Rough figures, taken from calculations and perturbed at random

[approximate HSE06] HfO2 (Pca21), N on O's site next to a vacancy of O (remark: N_O–v_O(+6) may not be converged; N_O–v_O(+5) may not be converged; a level of N_O–v_O may be missing): (6+/5+) thermodynamic transition level above the valence band edge = 0.74 eV